Output of a DFT surrogate for possibly hypothetical materials:

Sc₃As₂PtO₉ (space group P6/mmm, No. 191) by ML-r2SCAN+U -> E_f -2.4 eV per atom